Estimates from a network trained on simulations for real and hypothetical materials (not calculations).

When the (111) surface of ZrHg3 [Pm-3m] is calculated with ML-DFT-r2SCAN, the WF is 4.1 eV.

We ran ML-r2SCAN+rVV10 with HSE06 band edges on Se on the Br site (SeBr) in trigonal cesium bismuth bromide [P3̄m1] (remark: further charges may be stable) and found that its (0/1+) defect level above the top of the valence band is 0.7 eV.

We ran ML-r2SCAN+rVV10 on bilayer CaHCl (remark: this method failed a lab check) and found that its separation energy per unit area is 0.36 J/m2.

When ML GeSe supported on Bi (0001) is calculated with ML-r2SCAN+rVV10, the rigid work of separation is 0.4 J/m2.

We ran ML-DFT-HSE06 on monoclinic Rb₅ScBi₄Te₁₀ [C2/m] and found that its predicted energy band gap is 1.9 eV.

We ran ML-r2SCAN+rVV10 on amorphous Al6Te94 (remark: a learned potential made the glass) and found that its formation energy is 0.1 eV atom⁻¹.

When rhombohedral La₈Mg₃IrRu₁₈ [R3m] is calculated with ML-DFT-r2SCAN, the plasma frequency is 2.4 eV.

We ran ML-DFT-r2SCAN on triclinic Al₃In₃Hg₃Pb₃Se₁₃S₂ [P1̄] and found that its clamped-ion permittivity ε_∞ computed with the r2SCAN functional is 8.

When the (111) surface of tetragonal PrPdIn₅ [P4/mmm] is calculated with ML-RPBE, the RPBE adsorption energy of COOH is -0.5 eV.

When orthorhombic Rb₆GeN₄ [Cmcm] is calculated with ML-DFT-HSE06, the predicted energy band gap is 0.2 eV.

When Be4B6O13 [I-43m] (temperature: 300) is calculated with ML-DFT-r2SCAN, the isotope-pure κ_ph at T = 300 K, averaged over directions (BTE, r2SCAN) is 70 W/mK.

When Rb9Li5UCr8O34 [I-4m2] is calculated with ML-DFT-r2SCAN, the electronic dielectric constant is 2.8.